# Approximate values from a learned model (not calculations)

ML-r2SCAN+rVV10 run on 2L-BaPSe3 (remark: this method failed a lab check) finished: work of separation = 0.25 J/m²
ML-r2SCAN+rVV10 run on Be2In14Sb9Se13 (R-3) finished: G-modulus = 15 GPa